Neural-network predictions for materials that may not exist (not simulated directly):

1. Sc2InSe (P63/mmc), Se diffusion via vacancies, path: the easiest: ML-r²SCAN on a learned potential's paths migration barrier 2.4 eV